Estimates, from a fitted model

For each compound: ML-estimated Young's modulus [gigapascals]; ML-estimated shear modulus [GPa]
Fe0.9Ru0.1 212 82
Ta7Co6 270 99
CeAs2 114 45.5
Ba3CrN4 68 26.4
N0.001Sn0.999 51 18.7
CsEu4Ga2Pt4 63 23.6
Eu0.3La0.7 28.2 11.6
Ti2AlC0.4N0.6 (space group P63/mmc) 290 122